monoclinic Ba2Ta4S3O9 (P2_1/m), (001) surface
functional: ML-r²SCAN
VBM depth below vacuum: 6.01 eV

Ti3Ga/Ga2AsP(001)
functional: ML-r²SCAN with HSE06 band edges
remark: this method failed a lab check
n-type SBH: 0.90 eV

monoclinic Gd2V2O7 (C2)
functional: ML-r²SCAN+U
CBM effective mass: 5.2 m₀

hexagonal WSe2(0001)/cubic Cs2SnCl6(111) heterointerface
functional: ML-r²SCAN+rVV10 with HSE06 band edges
barrier height for holes going from WSe2 to Cs2SnCl6: 2.86 eV

orthorhombic GaAu2 (Immm)
functional: ML-r²SCAN
remark: without LO-TO splitting
ω_max(Γ): 172 cm⁻¹

tetragonal La2ScNiO (P4/mmm)
functional: ML-r²SCAN
shear modulus: 36.3 GPa

mullite-type Bi2Al4O9(010)/orthorhombic In4Te3(010) heterointerface
functional: ML-r²SCAN+rVV10 with HSE06 band edges
barrier height for holes going from Bi2Al4O9 to In4Te3: -2.88 eV

glassy yttrium silicon oxynitride (Y0.55Si0.45O0.774N0.634)
functional: ML-r²SCAN
remark: a learned potential made the glass
ε_s: 15.1

La10Se19 (P42/n), (001) surface
functional: ML-RPBE
RPBE adsorption energy of O: 1.02 eV

β-gallia-structured Al2O3(100) with a Sc(0001) overlayer
functional: ML-r²SCAN+rVV10
remark: this method failed a lab check
ideal work of separation: 1.04 J/m2

HfTi3C2 (I4mm), Hf and Ti on each other's sites, charge: 0
functional: ML-r²SCAN
energy cost of swapping two nearby atoms: -0.03 eV

glassy HfSiTeZrOx (Hf:Si:Te:Zr = 56:19:14:11)
functional: ML-r²SCAN
remark: a learned potential made the glass
ε_s: 15.0